# A fitted model's guesses for materials that may not exist (not calculations)

yttrium rhodium gallium carbide YRh2Ga2C [I4/mmm], pair of Ga_Rh and Rh_Ga antisite defects, charge: 0 | ML-DFT (r2SCAN) | energy cost of swapping two nearby atoms 1.97 eV
SrNdTlSe4O12 [Pc], Sr and Nd on each other's sites, charge: 0 | ML-DFT (r2SCAN) | energy cost of swapping two nearby atoms 0.48 eV
Zr-Al-Ga-W compound ZrAl2Ga2W2 [P4/m], pair of W_Zr and Zr_W antisite defects, charge: 0 | ML-DFT (r2SCAN) | energy cost of swapping two nearby atoms 1.52 eV
NaZn(CO3)(OH) [Pmn21], pair of Na_Zn and Zn_Na antisite defects, charge: 0 | ML-DFT (r2SCAN) | energy cost of swapping two nearby atoms 1.19 eV
LaY2InRh [C2/m], Rh and In on each other's sites, charge: 0 | ML-DFT (r2SCAN) | energy cost of swapping two nearby atoms 1.00 eV
In2Fe4O9 [Pbam], In and Fe on each other's sites, charge: 0 | ML-r2SCAN+U | energy cost of swapping two nearby atoms 0.54 eV
magnesium cobalt germanide MgCoGe [P4/nmm], pair of Co_Mg and Mg_Co antisite defects, charge: 0 | ML-DFT (r2SCAN) | energy cost of swapping two nearby atoms 2.41 eV
Ca2La6TeC [P42/mmc], pair of La_Ca and Ca_La antisite defects, charge: 0 | ML-DFT (r2SCAN) | energy cost of swapping two nearby atoms 0.00 eV
indium aluminum nitride InAlN2 [I-42d], pair of Al_In and In_Al antisite defects, charge: 0 | ML-DFT (r2SCAN) | energy cost of swapping two nearby atoms 0.76 eV
Y6Ge2Te3Se [C2/m], pair of Ge_Te and Te_Ge antisite defects, charge: 0 | ML-r2SCAN+rVV10 | energy cost of swapping two nearby atoms 0.29 eV
La-Ni-Sn compound La2NiSn2 [C2/m], pair of Ni_Sn and Sn_Ni antisite defects, charge: 0 | ML-DFT (r2SCAN) | energy cost of swapping two nearby atoms 1.58 eV
dysprosium titanium bismuth oxide DyTiBiO5 [Cm], pair of Bi_Ti and Ti_Bi antisite defects, charge: 0 | ML-DFT (r2SCAN) | energy cost of swapping two nearby atoms 1.69 eV
cobalt gallium boride Co20Ga3B6 [Fm-3m], pair of Co_B and B_Co antisite defects, charge: 0 | ML-DFT (r2SCAN) | energy cost of swapping two nearby atoms 1.08 eV
scandium iridium fluoride ScIrF6 [R-3], pair of Ir_Sc and Sc_Ir antisite defects, charge: 0 | ML-DFT (r2SCAN) | energy cost of swapping two nearby atoms 0.29 eV
Ni-Mg compound NiMg [P6/mmm], pair of Ni_Mg and Mg_Ni antisite defects, charge: 0 | ML-DFT (r2SCAN) | energy cost of swapping two nearby atoms 1.62 eV
BiSbS3 [P2/m], pair of Bi_Sb and Sb_Bi antisite defects, charge: 0 | ML-r2SCAN+rVV10 | energy cost of swapping two nearby atoms -0.11 eV
Y23Si2Te5S19 [P-62m], pair of Te_S and S_Te antisite defects, charge: 0 | ML-r2SCAN+rVV10 | energy cost of swapping two nearby atoms 0.00 eV
ZrSi [Pnma], Si and Zr on each other's sites, charge: 0 | ML-DFT (r2SCAN) | energy cost of swapping two nearby atoms 5.86 eV
Ba-Ir-Ca compound BaIr4Ca6 [I-42m], pair of Ba_Ca and Ca_Ba antisite defects, charge: 0 | ML-DFT (r2SCAN) | energy cost of swapping two nearby atoms 0.27 eV
V-Ni compound VNi [Cmmm], Ni–V exchange defect, charge: 0 | ML-DFT (r2SCAN) | energy cost of swapping two nearby atoms 0.96 eV
yttrium indium oxide YInO3 [P63cm], pair of In_Y and Y_In antisite defects, charge: 0 | ML-DFT (r2SCAN) | energy cost of swapping two nearby atoms 1.12 eV
strontium calcium niobium oxide SrCa3Nb4O14 [C2/c], pair of Sr_Nb and Nb_Sr antisite defects, charge: 0 | ML-DFT (r2SCAN) | energy cost of swapping two nearby atoms 3.07 eV
Ti-Tc-Al compound Ti2TcAl [P4/mmm], pair of Al_Tc and Tc_Al antisite defects, charge: 0 | ML-DFT (r2SCAN) | energy cost of swapping two nearby atoms 0.98 eV
Y-Co-Ni-Ir compound Y4Co4NiIr5 [C222], pair of Co_Ni and Ni_Co antisite defects, charge: 0 | ML-DFT (r2SCAN) | energy cost of swapping two nearby atoms -0.08 eV
scandium aluminum oxide ScAl3O6 [P-1], pair of Al_Sc and Sc_Al antisite defects, charge: 0 | ML-DFT (r2SCAN) | energy cost of swapping two nearby atoms 0.43 eV
tantalum niobium oxide TaNbO5 [P-1], pair of Ta_O and O_Ta antisite defects, charge: 0 | ML-DFT (r2SCAN) | energy cost of swapping two nearby atoms 8.82 eV
LuGe2O5F [Pnma], pair of F_O and O_F antisite defects, charge: 0 | ML-DFT (r2SCAN) | energy cost of swapping two nearby atoms 1.44 eV
Pu-Au compound PuAu3 [Cmcm], pair of Au_Pu and Pu_Au antisite defects, charge: 0 | ML-DFT (r2SCAN) | energy cost of swapping two nearby atoms 1.84 eV
Ba-Rh-Pt-Ag compound Ba8RhPt2Ag [P2/m], pair of Pt_Rh and Rh_Pt antisite defects, charge: 0 | ML-DFT (r2SCAN) | energy cost of swapping two nearby atoms -0.04 eV
Ti-Bi compound TiBi3 [Pm-3m], pair of Bi_Ti and Ti_Bi antisite defects, charge: 0 | ML-DFT (r2SCAN) | energy cost of swapping two nearby atoms 1.57 eV
Y2Mg15Zn16Pt6 [P42/mnm], Pt and Zn on each other's sites, charge: 0 | ML-DFT (r2SCAN) | energy cost of swapping two nearby atoms 0.26 eV
manganese gold fluoride MnAu2F8 [P21/c], pair of Au_Mn and Mn_Au antisite defects, charge: 0 | ML-DFT (r2SCAN) | energy cost of swapping two nearby atoms 1.03 eV